Values estimated by a neural network for real and hypothetical materials:

ML-r2SCAN meta-GGA run on orthorhombic Sr2IrCuIn4 [Amm2] finished: imaginary relative permittivity (2nk) at 633 nm = 14.9